TaMn3Cr4Si3W2 (R3m)
functional: ML-r2SCAN meta-GGA
free-carrier plasma frequency: 2.3 eV

amorphous Ge31Se44S25
functional: ML-r2SCAN+rVV10
remark: a learned potential made the glass
ρ: 3.6 g/cc

La2Co(SeO3)4 (P21/c), neutral O vacancy, O-rich
functional: ML-r2SCAN meta-GGA
defect formation energy: 2.6 eV

AlV7Cr8In8C8 (P21/m), (001)-oriented surface
functional: ML-r2SCAN meta-GGA
work function φ: 4.3 eV

interface between La5Si3 and InGaAs2 (001)
functional: ML-r2SCAN with HSE06 band edges
remark: this method failed a lab check
barrier height Φ_Bn: -0.4 eV

Er2O2Se (0001) [P-3m1]/Sb2O2S (101) [I4/mmm] interface, fit 2
functional: ML-r2SCAN+rVV10 with HSE06 band edges
remark: 4f levels left out
barrier height for holes going from Er2O2Se to Sb2O2S: 0.3 eV

Hg0.6875Mg0.3125Te/MgS0.375Te0.625 on CdTe(001)
functional: ML-HSE06 + spin-orbit coupling
remark: this method failed a lab check
barrier height for holes going from Hg0.6875Mg0.3125Te to MgS0.375Te0.625: 0.7 eV

Pd3CuAl4 (R3)
functional: ML-r2SCAN meta-GGA
E_f: -0.7 eV atom⁻¹

Nb3ScAl4 (P3m1)
functional: ML-r2SCAN meta-GGA
free-carrier plasma frequency: 2.5 eV

CrPo8Pd4Rh3S8 (Pca21)
functional: ML-r2SCAN meta-GGA
bulk modulus: 88 GPa

Na3AsS4 (Pmn21), O incorporated on the As sublattice (OAs), growth conditions most conducive to defect formation
functional: ML-r2SCAN with HSE06 band edges
remark: further charges may be stable
E_form (E_F at midgap): 2.8 eV

InAuZnSiTe4 (I-4), temperature: 300
functional: ML-r2SCAN meta-GGA
average lattice thermal conductivity κ_L at 300 K without isotope scattering (Boltzmann transport equation, r2SCAN): 0.4 W/mK

MgSe (Fm-3m), Co on Mg's site
functional: ML-HSE06 hybrid DFT
remark: further charges may be stable
(0/1-) CTL above the VBM: 2.1 eV

Nb2VIn4O8 (P4mm)
functional: ML-r2SCAN meta-GGA
estimated E_gap: 0.0 eV

Sr6Ta2In9Ge21 (P4/mmm)
functional: ML-r2SCAN meta-GGA
estimated E_gap: 0.0 eV

Y3HfGe5BO18 (P1)
functional: ML-r2SCANh
E_f: -2.7 eV atom⁻¹